ML estimates for known or invented materials:

Q: What does ML-DFT-r2SCAN give for trigonal O₆SbScTi (No. 163)?
A: The Debye temperature from the mean lattice vibrational frequency is 753 K.

Q: What does ML-DFT-r2SCAN give for orthorhombic Ni₃V₅Zr₂ (No. 51)?
A: The crystal density is 7.14 g cm⁻³.